We used a machine-learned model to estimate what the named method would give for every value below; these are not calculations or measurements. Some random noise has been added.

With ML-estimated r2SCAN, the work of adhesion (energy per area to part the interface into relaxed surfaces, leaving the impurity where the energy is lower) for the Ir(001)/Nb2C(01-11) (anti-CdI2 structure) stack with an amount of S equivalent to 0.17 ML between the layers (remark: not checked against measurements) is 3.2 J/m2.
The relaxed separation work (lower of the values for leaving the impurity on the film or on the substrate) that ML-estimated r2SCAN+rVV10 assigns to a film of Fe(110) on Hf-ended orthorhombic perovskite-type SrHfO3(010) with 6.0 atoms of B per square nanometre at the interface (remark: this method failed a lab check: a work of adhesion's change between two substrates) is 1.5 J/m².
[ML-estimated r2SCAN+rVV10] The relaxed adhesion energy (work per area to split the interface, minimized over which surface keeps the impurity) for K(110) on Si-ended X1 oxyorthosilicate-type La2SiO5(010) with Cl at an areal density of 8.1 nm^-2 where the two meet (remark: this method failed a lab check: a work of adhesion's change between two substrates) is 0.5 J/m².
As for the Au(111)/lithium niobate-type LiTaO3(10-10) stack with 0.65 ML of Cl between the layers (remark: not checked against measurements), the work of separation (relaxed separated slabs minus the joined interface, per unit area, with the impurity on its preferred side) with ML-estimated r2SCAN comes out at 0.1 J/m2.
In the ML-estimated r2SCAN description of rutile-type SnO2(100) coated with Au(001), with 7.7e14 atoms/cm² of O at the boundary (remark: not checked against measurements), the relaxed interfacial work of separation is 0.4 J/m².
In this work, the relaxed film-substrate work of separation for Ga(010) on CrB-type TaB(111) with Mg at an areal density of 6.1 nm^-2 where the two meet (remark: this method has passed no lab check, and failed one on pairs that react) at the ML-estimated r2SCAN+rVV10 level is 2.4 J/m2.
ML-estimated r2SCAN relaxed film-substrate work of separation for La2SiO5(100) (X1 oxyorthosilicate structure) covered first with 2.9e14 atoms/cm² of H and then with Rh(111) (remark: not checked against measurements): 0.7 J/m2.
Result for the TiN(001)-on-ZrO2(-111) (baddeleyite structure) interface carrying 1.1e15 atoms/cm² of C (remark: this method failed a lab check: a work of adhesion's change between two substrates), ML-estimated r2SCAN+rVV10 level, impurity-modified work of separation: 1.19 J/m2.
For reference, the ML-estimated r2SCAN relaxed interfacial work of separation for the Pt(111)/fluorite-type PbF2(111) interface after the addition of 8.3e14 Cl atoms per square centimetre (remark: not checked against measurements) is about 0.27 J/m².
The separation energy per unit area (after relaxation, impurity kept on the side that minimizes the energy) for the Cu(001)/Mo2C(111) (ζ-Fe2N structure) stack with 2.0 F atoms per square nanometre between the layers (remark: not checked against measurements), according to ML-estimated r2SCAN, is 1.94 J/m².
